crystal	space group	system	functional	remark	transition level above valence band (+1/0) [eV]
Be3Al2InSb3Te3	P21	Te on Sb's site	ML-r²SCAN+rVV10 with HSE06 band edges	further charges may be stable	1.6
Ca4Sb2O	I4/mmm	selenium dopant on an antimony site	ML-r²SCAN+rVV10 with HSE06 band edges	further charges may be stable	1.6
Ag2SeO3	P2_1/c	chlorine dopant on an oxygen site	ML-r²SCAN with HSE06 band edges	further charges may be stable	1.8
Ga4PRhO9	C2/m	oxygen interstitial	ML-r²SCAN with HSE06 band edges	further charges may be stable	0.8